Estimated by a model fitted to DFT

niobium-tin (100) on yttrium nitride (100)
functional: ML-predicted r²SCAN+rVV10
remark: this method failed a lab check: work of separation
work of separation: 2.12 J/m²

V₃Ge (100) on zirconium nitride (100)
functional: ML-predicted r²SCAN+rVV10
work of separation: 3.42 J/m²

trinickel boride (011) on ruthenium (101̄1)
functional: ML-predicted r²SCAN+rVV10
work of separation: 4.77 J/m²

tetragonal lead titanate (210) on tin monoxide (001)
functional: ML-predicted r²SCAN+rVV10
work of separation: 0.56 J/m²

lead (111)/Co-terminated FeSi-type cobalt monosilicide (111) stack
functional: ML-predicted r²SCAN+rVV10
remark: this method has passed no lab check, and failed one on pairs that react
work of separation: 1.6 J/m²

nickel (111)/CrB-type niobium monoboride (111) stack
functional: ML-predicted r²SCAN+rVV10
remark: this method has passed no lab check, and failed one on pairs that react
work of separation: 4.63 J/m²

magnesium cyanamide (112̄0) on magnesium silicon nitride (010)
functional: ML-predicted r²SCAN+rVV10
work of separation: 1.25 J/m²

HfIr₃ (110) on perovskite calcium stannate (001)
functional: ML-predicted r²SCAN+rVV10
remark: this method failed a lab check: work of separation
work of separation: 2.86 J/m²

V₃Ge (100) on calcium pyrotantalate (100)
functional: ML-predicted r²SCAN+rVV10
remark: this method failed a lab check: work of separation
work of separation: 1.37 J/m²

disilicon dinitride oxide (100) on InGaN₂ (010) [wurtzite (10-10)]
functional: ML-predicted r²SCAN+rVV10
work of separation: 2.61 J/m²

P-3m1 CaCd2P2(0001) on I4/mmm Rb2HgO2(101)
functional: ML-predicted r²SCAN+rVV10
work of separation: 0.71 J/m²

P63/mmc K3Bi(10-10) on 4H SiC(0001)A
functional: ML-predicted r²SCAN+rVV10
work of separation: 1.17 J/m²

Fm-3m Pt(100) on Fm-3m NaBr(110)
functional: ML-predicted r²SCAN+rVV10
remark: this method failed a lab check: work of separation
work of separation: 0.79 J/m²

ZrRu (100) on zirconium disilicide (010)
functional: ML-predicted r²SCAN+rVV10
work of separation: 5.24 J/m²

titanium(III) oxide (112̄0) on titanium hydride (112)
functional: ML-predicted r²SCAN+rVV10
work of separation: 2.3 J/m²

Fm-3m TiN(100) on Pm-3m VRh3(100)
functional: ML-predicted r²SCAN+rVV10
work of separation: 3.01 J/m²